Surrogate-model predictions

crystal; method; remark; work of separation [J/m²]
α-Al(111)/tetragonal Cr5B3(101) interface; ML-r2SCAN+rVV10; -; 3.88
Pm-3m FeCo(110) on R-3 BaSnF6(11-20); ML-r2SCAN+rVV10; this method failed a lab check: work of separation; 0.53
CrB-type NiB(111)/cubic YPd3(100) interface; ML-r2SCAN+rVV10; -; 3.52
Pt(111)/LaInO3(010) (orthorhombic perovskite type) interface; ML-r2SCAN+rVV10; this method failed a lab check: a work of adhesion's change between two substrates; 1.99
tetragonal Pd4S(001)/face-centered cubic Pb(100) interface; ML-r2SCAN+rVV10; -; 2.76
hexagonal Pt2B(10-10)/orthorhombic Pd3Te2(021) interface; ML-r2SCAN+rVV10; -; 2.26
tetragonal MoO2(100)/tetragonal CdSnAs2(101) interface; ML-r2SCAN+rVV10; this method failed a lab check: work of separation; 0.42
tetragonal Hf2Si(211)/hexagonal Ru(10-11) interface; ML-r2SCAN+rVV10; -; 5.26
Fm-3m NbN(100) on F-43m DyNiSb(100); ML-r2SCAN+rVV10; this method failed a lab check: work of separation; 2.01
rutile-type RuO2(101)/tetragonal Ag4SiO4(110) interface; ML-r2SCAN+rVV10; this method failed a lab check: work of separation; 1.12
orthorhombic Ni2Si(100)/cubic Ca(100) interface; ML-r2SCAN+rVV10; -; 2.6
orthorhombic Rh2S3(010)/orthorhombic LaYO3(001) interface; ML-r2SCAN+rVV10; -; 1.55
monoclinic Pd5B2(100)/B3 BeTe(110) interface; ML-r2SCAN+rVV10; this method failed a lab check: work of separation; 1.28
orthorhombic CoB(110)/orthorhombic IrGe(101) interface; ML-r2SCAN+rVV10; -; 3.6
orthorhombic Mo2C(010)/orthorhombic RuB2(100) interface; ML-r2SCAN+rVV10; -; 4.46
cubic LaSe(100)/hexagonal AuSn(10-11) interface; ML-r2SCAN+rVV10; -; 1.68
B2 TbZn(111)/cubic SrMg(110) interface; ML-r2SCAN+rVV10; -; 1.53
Fd-3m TiW(100) [bcc (100)] on R-3m Y2C(10-14); ML-r2SCAN+rVV10; -; 2.47
Fm-3m K2Se(111) on P42/mnm MgF2(101); ML-r2SCAN+rVV10; -; 0.34
TiAl(101) on TiO2-ended BaTiO3(001) (cubic perovskite structure); ML-r2SCAN+rVV10; this method failed a lab check: a work of adhesion's change between two substrates; 2.32
cubic MgPd(100)/hexagonal LaGa2(10-11) interface; ML-r2SCAN+rVV10; -; 2.72
hexagonal WB2(0001)/face-centered cubic Ni(111) interface; ML-r2SCAN+rVV10; -; 5.44
tetragonal Hf2Ge(112)/rhombohedral RbHoSe2(10-14) interface; ML-r2SCAN+rVV10; this method failed a lab check: work of separation; 1.28
orthorhombic NiGe(101)/cubic PbS(100) interface; ML-r2SCAN+rVV10; this method failed a lab check: work of separation; 1.18
cubic LuMg(110)/tetragonal Nb3Si(110) interface; ML-r2SCAN+rVV10; -; 3.03
monoclinic Nb2Se(001)/trigonal SrMg2As2(10-11) interface; ML-r2SCAN+rVV10; this method failed a lab check: work of separation; 0.77
FeB-type TiB(101)/orthorhombic BaCl2(001) interface; ML-r2SCAN+rVV10; this method failed a lab check: work of separation; 1.19
I-42m Zr3GeO8(001) on P4/mmm K2PdCl4(001); ML-r2SCAN+rVV10; -; 0.25
cubic Fe(110)/cubic CoSi(111) interface; ML-r2SCAN+rVV10; -; 4.07
WC-type ZrTe(11-20)/β-ZrMo2O8(20-1) interface; ML-r2SCAN+rVV10; this method failed a lab check: work of separation; 1.83
hcp Er(0001)/cubic LaRh2(111) interface; ML-r2SCAN+rVV10; -; 2.93
cubic Laves phase ZrW2(111)/B35 CoSn(20-21) interface; ML-r2SCAN+rVV10; -; 4.22